CuZn₄Ga (I4/mcm), Cu–Zn exchange defect, charge: 0 by ML-r²SCAN -> total energy change on exchanging the positions of two nearby atoms 0.09 eV
Ca₂GaTaO₆ (Fm3̄m) by ML-r²SCAN+rVV10 -> estimated bandgap energy 4.54 eV
Sr₂ZnTe₃ (Pnma), at 300 K by ML-r²SCAN+rVV10 -> kL (no isotope scattering) 1.04 W/(m K)
a-As₄₅La₈S₁₅Se₃₂ by ML-r²SCAN+rVV10 (remark: a learned potential made the glass) -> tensile modulus 20.6 GPa
amorphous In₀.₆Ta₀.₄O₁.₉ on a SiGe substrate by ML-r²SCAN with hybrid band edges (remark: a learned potential made the glass; this method failed a lab check) -> conduction-edge offset (barrier for electrons) 0.04 eV
SmCoH₄ (Cmcm) by ML-r²SCAN -> bulk resistivity at room temperature 41.8 μΩ-cm
SnGa2O4 (Pnma) by ML-r²SCAN+rVV10 (remark: without LO-TO splitting) -> highest phonon wavenumber at q = 0 (without LO–TO splitting) 753 cm⁻¹
HfBBi (Cmcm) by ML-r²SCAN -> modulus of rigidity (G) 29.1 GPa
calcium pyroniobate (Ca₂Nb₂O₇) (C2/m), H at an interstitial site (Hᵢ), in the growth that favours it most by ML-r²SCAN with HSE06 band edges (remark: further charges may be stable) -> formation energy ΔEf with the Fermi level at the center of the bandgap 0.51 eV
TaNi₂/SiGe(110) interface by ML-r²SCAN -> γ_int 0.44 J m⁻²
SnHf3O8 (Ia-3) by ML-r²SCAN, averaged at 300 K, over all directions -> ⟨mh*⟩ 3.9 m_0
Sn₂Ga₂SeS₃ (C2), Se-on-S antisite defect (SeS), in the growth that favours it most by ML-r²SCAN with HSE06 band edges (remark: further charges may be stable) -> formation energy ΔEf with the Fermi level at the center of the bandgap -0.04 eV